Rough figures, taken from calculations and perturbed at random

formula & space group & case & functional & remark & result \\
\hline
wurtzite aluminium nitride & - & beryllium-scandium pair (Be_Al–Sc_Al) & approximate HSE06 & - & E(+/0) - E_VBM -0.06 eV \\
monoclinic HfO2 & P21/c & Sr on Hf's site next to Ta on Hf's site & approximate HSE06 & - & E(-/2-) - E_VBM 5.32 eV \\
beta-gallium sesquioxide & - & aluminum-oxygen pair (Al_Ga–O_i) & approximate HSE06 & the host may rearrange around Al_Ga–O_i(+2) & E(2+/+) - E_VBM 0 eV \\
diamond cubic elemental silicon & Fd-3m, #227 & sulfur-selenium pair (S_Si–Se_Si) & approximate HSE06 & - & E(+/0) - E_VBM 1.59 eV \\